- monoclinic SnV₄C₂P (space group Cm): ML-r²SCAN stiffness coefficient c33 302 GPa
- orthorhombic MnLi₂F₄ (space group Pmmn): ML-r2SCAN+U stiffness coefficient c33 109 GPa
- GeSeO3 (space group Pnma): ML-r²SCAN stiffness coefficient c33 92 GPa
- Ba2SnPd7 (space group P-4m2): ML-r²SCAN stiffness coefficient c33 125 GPa
- monoclinic Nb₆CS₂ (space group C2/m): ML-r²SCAN stiffness coefficient c33 326 GPa
- triclinic RhSc₆S₂ (space group P-1): ML-r²SCAN stiffness coefficient c33 133 GPa
- tetragonal RhAu₃Sc₄ (space group I4/mmm): ML-r²SCAN stiffness coefficient c33 164 GPa
- ZrTaO (space group Pnma): ML-r²SCAN stiffness coefficient c33 328 GPa
- orthorhombic Co₂Tc₄Ti₅ (space group Cmcm): ML-r²SCAN stiffness coefficient c33 337 GPa
- Rb6CaNb10O30 (space group Pmm2): ML-r²SCAN stiffness coefficient c33 223 GPa
- tetragonal Sr₆ScBiB₆O₁₈ (space group P-42m): ML-r²SCAN stiffness coefficient c33 171 GPa
- orthorhombic SnCu₃Co₉Ta₃Mg₂ (space group Cmcm): ML-r²SCAN stiffness coefficient c33 276 GPa
- tetragonal AuNb₂TiHf (space group P4/mmm): ML-r²SCAN stiffness coefficient c33 230 GPa
- rhombohedral P₁₀Te₃ (space group R-3m): ML-r2SCAN+rVV10 stiffness coefficient c33 24 GPa
- monoclinic Ir₈Ca₄As₇ (space group P2₁/m): ML-r²SCAN stiffness coefficient c33 228 GPa
- rhombohedral BiInPd₄Mg₂ (space group R-3m): ML-r²SCAN stiffness coefficient c33 181 GPa